These calculated values have been blurred a little, so none is exact.

Approximate DFT (r2SCAN) | Cl as an interstitial at the interface of Si0.5Ge0.5 on Ge(001) (1.55×10¹⁴ per cm²) (remark: the alloy is an ordered stand-in) | interface segregation energy E_seg with respect to bulk Ge | about -0.18 eV
Method: approximate PBE0; property: pairing energy for (Mg_Ga–Zn_Ga)⁻¹ from Mg_Ga⁻¹ + Zn_Ga⁰ (positive means attraction); structure: Mg on Ga's site next to Zn on Ga's site in β-Ga2O3 (C2/m); value: about 0.0 eV.
The approximate hybrid DFT (HSE06) prediction for the metastable (0/+1) level's depth below the conduction band minimum of an arsenic–hydrogen defect pair (As_Si–Hᵢ) in 4H-carborundum (P6₃mc) is 2.36 eV.
According to approximate HSE06 + SOC, the impurity segregation energy from the bulk for substitutional In on the Ge site coordinated by 5 Ti and 1 Ge (site 1) in an amorphous Ti₀.₅₀(Si,Ge)0.50 contact layer on Si₀.₅Ge₀.₅ (sample 13) equals -0.88 eV.
